Machine-learning estimates, not calculations

According to ML-predicted HSE, a defect pair of an interstitial copper atom and a boron-on-molybdenum substitution in 2H-molybdenum disulfide (remark: shallow levels aren't counted) has a double acceptor level (−2/−1) above Ev of 0.71 eV.